Estimates, from a fitted model

# ML-estimated bandgap [eV]; ML-estimated bulk modulus K [GPa]
Al6Eu3Te14Zn2: 1.81 29.5
Zn0.7Cu0.3O: 2.24 130
Sr2CrNiPd3O12: 1.29 82
SrCoO2: 2.09 97
RbCu: 2.09 9.6
SrNdAlO4: 5.47 152
RbYHgSe3: 2.44 30.8
SnP1.9Ti0.1S6: 1.97 22.3
K2Bi8Te13: 0.21 31.2
Ga1.03S0.15Sb0.97: 0.68 60
Hg2In2Se5: 1.23 35.8
Ni0.3Cu2.7NO0.396: 1.30 125
Cu1.45Ag0.55ZnSnS4: 1.50 66
Rb2Bi3Sb: 0.16 22.0
HoH6Se0.7S1.3NO9: 4.91 36.2
Pr1.6Ho0.4TeO2: 2.35 78
Ni0.07O0.93: 2.43 12.8
EuCdGe0.3Si0.7S4: 2.58 47.0
Li2Tb3Ca6Os5O24: 1.15 130
NiC2S0.4N2O1.6 [C2/m]: 3.18 31.2
Cd0.04Ni0.96O: 3.68 189
CaCuP0.8As0.2: 1.59 74
FeP4N3O7: 3.20 54
CuGaS0.45Se1.55: 1.87 74